Rough figures, taken from calculations and perturbed at random

Calculations on a complex of substitutional La on the Hf sublattice and Ta at a Hf site in o-HfO2 (space group Pca21) with approximate HSE06 (remark: the host may rearrange around La_Hf–Ta_Hf(+2); the host may rearrange around La_Hf(+2)) yield a binding energy (positive if they attract) (Fermi level at the host's own trapped hole's level) of -0.37 eV.